- As2Te [C2/m]: ML-r²SCAN+rVV10 dip reflectivity R_dip 55.3 %
- TiCoFeSi [F-43m]: ML-r2SCAN dip reflectivity R_dip 44.0 %
- In2CoFe [P4/mmm]: ML-r2SCAN dip reflectivity R_dip 45.4 %
- NbMnFeRu [F-43m]: ML-r2SCAN dip reflectivity R_dip 55.2 %
- Mo2NbGa [P4/mmm]: ML-r2SCAN dip reflectivity R_dip 54.3 %
- Co2ZrSi [Pm]: ML-r2SCAN dip reflectivity R_dip 47.7 %
- BaBi3 [Imm2]: ML-r²SCAN+rVV10 dip reflectivity R_dip 52.1 %
- Sr8CuGa2 [C2/m]: ML-r2SCAN dip reflectivity R_dip 49.7 %
- Hf15NbFe2Sn6 [Ibam]: ML-r2SCAN dip reflectivity R_dip 46.0 %
- Si2Ca8Pt [C2/m]: ML-r2SCAN dip reflectivity R_dip 40.7 %
- V8Ni [I4/mmm]: ML-r2SCAN dip reflectivity R_dip 53.2 %
- Ca2ZrGa6 [P6/mmm]: ML-r2SCAN dip reflectivity R_dip 42.9 %
- GaZn3 [P63/mmc]: ML-r2SCAN dip reflectivity R_dip 79.8 %
- Y2Sc2ZnTe5 [Cm]: ML-r2SCAN dip reflectivity R_dip 23.0 %
- La2Ni9Ga [R3m]: ML-r2SCAN dip reflectivity R_dip 53.0 %
- Mn2HfZr2 [I4/mmm]: ML-r2SCAN dip reflectivity R_dip 46.4 %
- Ba2AcZn3 [Cmmm]: ML-r2SCAN dip reflectivity R_dip 57.3 %
- Sr3Ir2Ge7 [Cmmm]: ML-r2SCAN dip reflectivity R_dip 42.7 %
- CaAgZnGa2 [I-4m2]: ML-r2SCAN dip reflectivity R_dip 44.2 %
- Ti2V2Ni [I4/mmm]: ML-r2SCAN dip reflectivity R_dip 49.4 %
- Y8CP3Se3 [R-3m]: ML-r2SCAN dip reflectivity R_dip 17.5 %
- YNiSn [P-1]: ML-r2SCAN dip reflectivity R_dip 40.2 %
- GeMoSe5 [R3m]: ML-r²SCAN+rVV10 dip reflectivity R_dip 33.0 %
- CaMgRe10 [Pmmm]: ML-r2SCAN dip reflectivity R_dip 53.5 %
- InTaS2 [P-6m2]: ML-r2SCAN dip reflectivity R_dip 30.3 %
- Ta3RhPd2 [P4/mmm]: ML-r2SCAN dip reflectivity R_dip 48.7 %
- Sc5Rh4Si6 [Immm]: ML-r2SCAN dip reflectivity R_dip 44.3 %
- LaMgCu2As4 [P4mm]: ML-r2SCAN dip reflectivity R_dip 37.5 %
- Sc4RhZn3 [P21/c]: ML-r2SCAN dip reflectivity R_dip 39.8 %
- Zr6Ni16Al7 [Fm-3m]: ML-r2SCAN dip reflectivity R_dip 50.5 %
- Ga2Sn3 [I4/mmm]: ML-r2SCAN dip reflectivity R_dip 81.0 %
- Ti4SiC2 [Cmcm]: ML-r2SCAN dip reflectivity R_dip 43.1 %